Surrogate-model predictions

1. wurtzite AlN (space group P6_3mc), Cl interstitial paired with the Li interstitial: ML-estimated hybrid DFT (HSE06) complex binding energy for p-type limit, EF = Ev (isolated defects minus complex) -0.14 eV
2. monoclinic ZrO2 (space group P2_1/c), W on the Zr site paired with the Mn interstitial: surrogate hybrid DFT (HSE06) complex binding energy for W_Zr (q = +2) + Mn_i (q = +1) → (W_Zr-Mn_i) (q = +3) (isolated defects minus complex) 0.14 eV
3. corundum (Al2O3), Li on the Al site paired with Sn on the Al site: estimated hybrid DFT (HSE06) (remark: shallow levels aren't counted) ε(+/2+) − Ev 0.37 eV
4. beta-Si3N4 (space group P63/m), Na on Si's site next to Sc on Si's site: surrogate hybrid DFT (HSE06) (remark: shallow levels aren't counted) ε(4−/3−) − Ev 3.33 eV
5. c-Si, substitutional Pt atom paired with the Mn interstitial: ML-hybrid DFT (HSE06) (remark: shallow levels aren't counted) ε(0/+) − Ev 0.67 eV
6. zinc-blende GaP, Mo on the Ga site paired with O on the P site: surrogate hybrid DFT (HSE06) (remark: shallow levels aren't counted) Ec − ε(+/2+) 1.66 eV
7. wurtzite GaN (space group P63mc), Hf on Ga's site next to a vacancy of N: estimated hybrid DFT (HSE06) complex binding energy for Hf_Ga (q = +1) + V_N (q = +1) → (Hf_Ga-V_N) (q = +2) (isolated defects minus complex) -0.57 eV
8. zinc-blende GaAs (space group F-43m), interstitial Cr next to interstitial Ni: surrogate hybrid DFT (HSE06) complex binding energy for Cr_i (q = 0) + Ni_i (q = 0) → (Cr_i-Ni_i) (q = 0) (isolated defects minus complex) 0.39 eV
9. Si2N2O (space group Cmc21), vacancy of O next to interstitial Si: surrogate hybrid DFT (HSE06) complex binding energy for V_O (q = 0) + Si_i (q = +1) → (V_O-Si_i) (q = +1) (isolated defects minus complex) 2.51 eV
10. beta-SiC, Sc on the Si site paired with Zr on the Si site: ML-predicted hybrid DFT (HSE06) (remark: shallow levels aren't counted) ε(−/0) − Ev 0.42 eV
11. zinc-blende CdTe (space group F-43m), Cr interstitial paired with the H interstitial: estimated hybrid DFT (HSE06) complex binding energy for Cr_i (q = 0) + H_i (q = +1) → (Cr_i-H_i) (q = +1) (isolated defects minus complex) 0.58 eV
12. diamond (C), lattice vacancy paired with the Mn interstitial: estimated hybrid DFT (HSE06) complex binding energy for V_C (q = -2) + Mn_i (q = 0) → (V_C-Mn_i) (q = -2) (isolated defects minus complex) 7.78 eV